Learned estimates of DFT results for possibly hypothetical materials:

[ML-r²SCAN+rVV10 with HSE06 band edges] P63/mmc Be(0001) on I4/m Ga2Te5(100), fit 2 (remark: this method failed a lab check): Schottky barrier Φn = 0.75 eV
[ML-r²SCAN+rVV10 with HSE06 band edges] cubic TiIr3(110) on top of orthorhombic LaLuO3(001) (remark: this method failed a lab check): Schottky barrier Φn = 3.39 eV
[ML-r²SCAN+rVV10 with HSE06 band edges] tetragonal MoSi2(110) on top of trigonal CaMg2Bi2(0001) (remark: this method failed a lab check): Schottky barrier Φn = 0.59 eV
[ML-r²SCAN+rVV10 with HSE06 band edges] L12-ordered CuAu3(110) on top of tetragonal BiOF(001) (remark: this method failed a lab check): Schottky barrier Φn = 0.85 eV
[ML-r²SCAN+rVV10 with HSE06 band edges] tetragonal FeNi(100) on top of antifluorite Na2O(110) (remark: this method failed a lab check): Schottky barrier Φn = 0.35 eV
[ML-r²SCAN+rVV10 with HSE06 band edges] body-centered cubic Na(100) on top of cubic C(110) (remark: this method failed a lab check): Schottky barrier Φn = 3.88 eV
[ML-r²SCAN+rVV10 with HSE06 band edges] hexagonal Sc5Ge3(0001) on top of α-AlH3(01-12) (remark: this method failed a lab check): Schottky barrier Φn = 0.94 eV
[ML-r²SCAN+rVV10 with HSE06 band edges] Im-3m W(110) on F-43m BP(100) (remark: this method failed a lab check): Schottky barrier Φn = 1.08 eV
[ML-r²SCAN+rVV10 with HSE06 band edges] orthorhombic ZrSi(010) on top of orthorhombic SrSi6N8(100) (remark: this method failed a lab check): Schottky barrier Φn = 1.75 eV
[ML-r²SCAN+rVV10 with HSE06 band edges] hexagonal VB2(10-11) on top of cubic GaAs(110) (remark: this method failed a lab check): Schottky barrier Φn = 0.39 eV
[ML-r²SCAN+rVV10 with HSE06 band edges] hexagonal Zr5Ge3(10-10) on top of BaV4O11(11-22) [P6_322] (remark: this method failed a lab check): Schottky barrier Φn = 0.31 eV
[ML-r²SCAN+rVV10 with HSE06 band edges] Pnma MoGe2(001) on F-43m CdTe(110) (remark: this method failed a lab check): Schottky barrier Φn = 0.17 eV
[ML-r²SCAN+rVV10 with HSE06 band edges] orthorhombic Ag3Sn(001) on top of rhombohedral RbDyS2(0001), lattice match 2 (remark: this method failed a lab check; 4f levels left out): Schottky barrier Φn = 2.93 eV
[ML-r²SCAN+rVV10 with HSE06 band edges] Pm-3m NbRh3(100) on Im-3 IrAs3(100) (remark: this method failed a lab check): Schottky barrier Φn = 1.06 eV
[ML-r²SCAN+rVV10 with HSE06 band edges] hexagonal AlB2(10-12) on top of cubic Rb2Te(110) (remark: this method failed a lab check): Schottky barrier Φn = 0.88 eV
[ML-r²SCAN+rVV10 with HSE06 band edges] Fm-3m Cu(100) on Cmcm CaSO4(010) (remark: this method failed a lab check): Schottky barrier Φn = 3.57 eV
[ML-r²SCAN+rVV10 with HSE06 band edges] hexagonal Tb(10-10) on top of cubic SrZrO3(100) (remark: this method failed a lab check; 4f levels left out): Schottky barrier Φn = 0.61 eV
[ML-r²SCAN+rVV10 with HSE06 band edges] face-centered cubic Al(100) on top of rhombohedral Ca2PI(10-14), lattice match 4 (remark: this method failed a lab check): Schottky barrier Φn = 0.93 eV
[ML-r²SCAN+rVV10 with HSE06 band edges] face-centered cubic Pt(100) on top of antifluorite K2S(111) (remark: this method failed a lab check): Schottky barrier Φn = 0.88 eV
[ML-r²SCAN+rVV10 with HSE06 band edges] P4/nmm TaMoN(001) on Cm InGa3N4(010) [wurtzite (11-20)] (remark: this method failed a lab check): Schottky barrier Φn = 0.16 eV
[ML-r²SCAN+rVV10 with HSE06 band edges] orthorhombic AuSn4(001) on top of hexagonal Ba4Ta2O9(0001) (remark: this method failed a lab check): Schottky barrier Φn = 2.84 eV
[ML-r²SCAN+rVV10 with HSE06 band edges] rhombohedral Bi(0001) on top of cubic SiC2N4(100) (remark: this method failed a lab check): Schottky barrier Φn = 3.08 eV
[ML-r²SCAN+rVV10 with HSE06 band edges] hexagonal Zr(10-10) on top of antiferroelectric PbZrO3(001) (remark: this method failed a lab check): Schottky barrier Φn = 0.32 eV
[ML-r²SCAN+rVV10 with HSE06 band edges] Fm-3m HfN(100) on R-3m Bi2Te3(0001) (remark: this method failed a lab check): Schottky barrier Φn = -0.96 eV
[ML-r²SCAN+rVV10 with HSE06 band edges] cubic PrH2(111) on top of wolframite-type ZnWO4(110) (remark: this method failed a lab check; 4f levels left out): Schottky barrier Φn = 0.28 eV
[ML-r²SCAN+rVV10 with HSE06 band edges] monoclinic HfTe3(001) on top of monoclinic InTaO4(010) (remark: this method failed a lab check): Schottky barrier Φn = 2.89 eV
[ML-r²SCAN+rVV10 with HSE06 band edges] orthorhombic BaAg2(112) on top of monoclinic NdCuS2(001) (remark: this method failed a lab check; 4f levels left out): Schottky barrier Φn = 0.46 eV
[ML-r²SCAN+rVV10 with HSE06 band edges] hexagonal Ti(0001) on top of trigonal SiO2(10-10) (remark: this method failed a lab check): Schottky barrier Φn = 2.48 eV
[ML-r²SCAN+rVV10 with HSE06 band edges] I4/mmm TiAl3(001) on Cm B4C(010) (remark: this method failed a lab check): Schottky barrier Φn = 2.14 eV
[ML-r²SCAN+rVV10 with HSE06 band edges] P63/mmc TaS2(0001) on P21212 As2SO6(001) (remark: this method failed a lab check): Schottky barrier Φn = 3.86 eV
[ML-r²SCAN+rVV10 with HSE06 band edges] monoclinic Pt5Se4(001) on top of SnSe(111) [Cmcm] (remark: this method failed a lab check): Schottky barrier Φn = 0.46 eV
[ML-r²SCAN+rVV10 with HSE06 band edges] orthorhombic LaRh(010) on top of tetragonal CdAs2(110) (remark: this method failed a lab check): Schottky barrier Φn = 0.05 eV